Neural-network predictions for real and hypothetical materials

Task: estimate the ML-r2SCAN+rVV10 result for amorphous ScBiON (27.4 at.% Sc, 15.4 at.% Bi, 42.9 at.% O and 14.3 at.% N) (remark: a learned potential made the glass).
Answer: modulus of elasticity in tension 95 GPa